Approximate values: calculated results with some random noise added.

System: diffusion of interstitial indium in zircon-type hafnium(IV) silicate (I4₁/amd, +3 charge state); functional: approximate DFT-r2SCAN; upper limit on E_mig for 3D diffusion: 1.8 eV.
Checked the approximate DFT-r2SCAN upper limit on E_mig for 3D diffusion for diffusion of interstitial argon in θ-aluminum(III) oxide (C2/m, neutral) and got 3.70 eV.
The upper limit on E_mig for 3D diffusion obtained with approximate DFT-r2SCAN for Cu migration by the interstitial mechanism in ZrSiO4 (I41/amd, zircon-type, charge +1) is 2.51 eV.
The short answer is that the approximate DFT-r2SCAN upper limit on E_mig for 3D diffusion for vacancy-assisted diffusion of substitutional carbon on oxygen sites in rutile tin(IV) oxide (P4₂/mnm, neutral, unpaired electrons: 2) (remark: At the lowest form or the saddle a carrier is only weakly bound, and spreads over much of the supercell) is 2.09 eV.
Approximate DFT-r2SCAN predicts the upper bound on the migration barrier in the (0 1 0) plane for diffusion of interstitial ruthenium in polar orthorhombic hafnium(IV) oxide (Pca2₁, +2 charge state) to be 4.0 eV.
Approximate DFT-r2SCAN predicts the upper limit on E_mig for 3D diffusion for diffusion of interstitial arsenic in zircon-type hafnium(IV) silicate (I4₁/amd, -1 charge state) to be 1.37 eV.
Question: For Sn migration by the interstitial mechanism in Al2O3 (C2/m, θ-phase, charge 0), what is the upper limit on E_mig for 3D diffusion in approximate DFT-r2SCAN? Answer: 3.44 eV.
Note on diffusion of interstitial lanthanum in ordered crystalline indium gallium zinc oxide (P2/m, +3 charge state) (remark: In r2SCAN another form that isn't compact lies up to 0.5 eV below the one that the barrier counts from): upper limit on E_mig for 3D diffusion with approximate DFT-r2SCAN is 2.51 eV.
Evaluating the upper bound on the migration barrier in the (0 1 0) plane for diffusion of interstitial germanium in ordered ferroelectric hafnium zirconate (Pc, neutral) with approximate DFT-r2SCAN gives about 0.8 eV.
